- KAsH2(001) surface in No. 59, from the bulk band edges: ML-hybrid DFT (HSE06) VBM depth below vacuum 4.35 eV
- SrY2ThTe6 in No. 12: ML-r2SCAN+rVV10 predicted energy gap 1.58 eV
- Ba0.8Sn0.2O1.2 on a GaN substrate: ML-r2SCAN with hybrid band edges (remark: a learned potential made the glass; this method failed a lab check) conduction band offset (insulator relative to the semiconductor) 0.67 eV
- AuPt6B3 in No. 8: ML-DFT (r2SCAN) predicted energy gap 0.00 eV
- Cs2Au in P63/mmc, (10-10) surface: ML-r2SCAN+rVV10 work function φ 1.88 eV
- Ta3Ca in contact with ZrO2: ML-DFT (r2SCAN) (remark: a learned potential made the glass) work of separation with slabs frozen at the interface geometry 2.96 J m⁻²
- amorphous SiO2/HfO2 with an oxide layer of 75% Li and 25% Y: ML-DFT (r2SCAN) (remark: a learned potential made the glass; this method failed a lab check; the HfO2 is largely crystalline) threshold voltage shift ΔVth -0.757 V
- Na4Hf2MgNiO8 in No. 1: ML-r2SCAN+U and HSE06 electronic contribution to the dielectric constant 3.36